Estimates from a network trained on simulations for materials that may not exist (not calculations)

ML-r2SCAN+rVV10 with HSE06 band edges gives substitutional N on the Te site in rhombohedral Ge₃Sb₄Te₃ (R3m, rhombohedral) (remark: further charges may be stable) a (0/1−) charge transition level above the VBM of 0.01 eV.
ML-r2SCAN with HSE06 band edges predicts that substitutional W on the Ca site in weberite Ca₂Sb₂O₇ (remark: further charges may be stable) has a (0/1−) charge transition level above the VBM of 3.75 eV.
ML-r2SCAN with HSE06 band edges predicts that O on N's site in Al2(CN2)3 (R-3c) (remark: further charges may be stable) has a (0/1−) charge transition level above the VBM of 3.05 eV.
ML-r2SCAN+rVV10 with HSE06 band edges gives a Zn-site vacancy in tetragonal Li₂ZnSnTe₄ (I-4, tetragonal) (remark: further charges may be stable) a (0/1−) charge transition level above the VBM of 0.61 eV.